Estimated by a model fitted to DFT

According to ML-HSE06 hybrid DFT, the lithium-beryllium pair (Li_Hf–Be_Hf) in ordered Hf0.5Zr0.5O2 (Pc) (ordered alloy phase) has a pairing energy (positive = bound) for E_F at midgap of -0.51 eV.
At the surrogate HSE06 hybrid DFT level, Ge on Sn's site next to Zn on Sn's site in rutile SnO2 (P42/mnm) shows a pairing energy (positive = bound) for E_F at midgap of 0.21 eV.
According to estimated HSE06 hybrid DFT, the selenium-sulfur pair (Se_O–S_O) in rutile germanium oxide (P4_2/mnm) has a pairing energy (positive = bound) for (S_O–Se_O)[0] from S_O[0] + Se_O[0] of 0.2 eV.
At the estimated HSE06 hybrid DFT level, Ge on Zr's site next to W on Zr's site in monoclinic ZrO2 (P21/c) shows a pairing energy (positive = bound) for (Ge_Zr–W_Zr)[1−] from Ge_Zr[2−] + W_Zr[1+] of 0.57 eV.
At the ML-predicted HSE06 hybrid DFT level, the indium-carbon pair (In_Al–C_Al) in alpha-aluminium oxide (R-3c) shows a pairing energy (positive = bound) for E_F at the CBM of 2.41 eV.
According to estimated HSE06 hybrid DFT, vanadium incorporated on the carbon sublattice paired with tin incorporated on the carbon sublattice in 4H-carborundum has a pairing energy (positive = bound) for (Sn_C–vanadium_C)[0] from Sn_C[0] + vanadium_C[0] of 0.33 eV.
According to ML-predicted HSE06 hybrid DFT, In on Al's site next to Te on N's site in wurtzite AlN (P63mc) has a pairing energy (positive = bound) for E_F at the CBM of 0.53 eV.
At the ML-estimated HSE06 hybrid DFT level, the potassium-copper pair (K_i–Cu_i) in rutile (titania) shows a pairing energy (positive = bound) for E_F at midgap of 0.07 eV.
According to surrogate HSE06 hybrid DFT, the copper-aluminum pair (Cu_Si–Al_Si) in disilicon dinitride oxide (Cmc2_1) has a pairing energy (positive = bound) for (Al_Si–Cu_Si)[3−] from Al_Si[1−] + Cu_Si[2−] of -1.05 eV.
At the surrogate HSE06 hybrid DFT level, the scandium-molybdenum pair (Sc_W–Mo_W) in 2H-tungsten disulphide (P6_3/mmc) shows a pairing energy (positive = bound) for (Mo_W–Sc_W)[2−] from Mo_W[0] + Sc_W[2−] of -0.13 eV.
According to estimated HSE06 hybrid DFT, the nitrogen-boron pair (N_i–B_Ge) in diamond-cubic germanium has a pairing energy (positive = bound) for (B_Ge–N_i)[0] from B_Ge[1−] + N_i[1+] of 1.07 eV.
According to ML-predicted HSE06 hybrid DFT, the vacancy-carbon pair (Va_O–C_La) in hexagonal lanthanum(III) oxide has a pairing energy (positive = bound) for neutral pair from neutral constituents of 1.9 eV.
At the surrogate HSE06 hybrid DFT level, the manganese-silicon pair (Mn_i–Si_Hf) in ferroelectric orthorhombic hafnium dioxide shows a pairing energy (positive = bound) for (Si_Hf–Mn_i)[3+] from Si_Hf[0] + Mn_i[3+] of 1.72 eV.
According to surrogate HSE06 hybrid DFT, interstitial Be next to interstitial Fe in HfSiO4 (I41/amd) has a pairing energy (positive = bound) for E_F at the VBM of -2.04 eV.
According to surrogate HSE06 hybrid DFT, Li on In's site next to Zr on In's site in InGaZnO4 (P2/m) (an ordered alloy) has a pairing energy (positive = bound) for (Li_In–Zr_In)[0] from Li_In[1−] + Zr_In[1+] of 0.6 eV.
According to estimated HSE06 hybrid DFT, the zinc-iron pair (Zn_Si–Fe_Si) in α-quartz silicon dioxide (P3_221) has a pairing energy (positive = bound) for (Fe_Si–Zn_Si)[0] from Fe_Si[0] + Zn_Si[0] of 1.27 eV.
At the ML-predicted HSE06 hybrid DFT level, the vacancy-copper pair (Va_Mo–Cu_Mo) in molybdenite (molybdenum(IV) sulfide) (P6_3/mmc) shows a pairing energy (positive = bound) for (Cu_Mo–Va_Mo)[1−] from Cu_Mo[0] + Va_Mo[1−] of 1.65 eV.
According to surrogate HSE06 hybrid DFT, the lanthanum-beryllium pair (La_Ga–Be_Ga) in zinc blende gallium(III) arsenide (F-43m) has a pairing energy (positive = bound) for E_F at the CBM of 0.21 eV.
According to ML-predicted HSE06 hybrid DFT, the vacancy-nitrogen pair (Va_P–N_P) in zinc blende indium(III) phosphide has a pairing energy (positive = bound) for (N_P–Va_P)[1−] from N_P[0] + Va_P[1−] of 0.16 eV.
According to ML-predicted HSE06 hybrid DFT, N on O's site next to Sb on In's site in bixbyite In2O3 (Ia-3) has a pairing energy (positive = bound) for neutral pair from neutral constituents of 2.06 eV.
According to estimated HSE06 hybrid DFT, Cu on Ga's site next to interstitial H in β-Ga2O3 (C2/m) has a pairing energy (positive = bound) for (Cu_Ga–H_i)[1+] from Cu_Ga[0] + H_i[1+] of 0.5 eV.
At the estimated HSE06 hybrid DFT level, the lanthanum-boron pair (La_Mg–B_Mg) in periclase (magnesia) shows a pairing energy (positive = bound) for E_F at midgap of 0.13 eV.
At the estimated HSE06 hybrid DFT level, Hf on Ga's site next to La on Ga's site in wurtzite GaN (P63mc) shows a pairing energy (positive = bound) for E_F at midgap of 0.12 eV.
According to ML-HSE06 hybrid DFT, the rhenium-lithium pair (Re_Zn–Li_Zn) in wurtzite zinc(II) oxide has a pairing energy (positive = bound) for neutral pair from neutral constituents of 2.98 eV.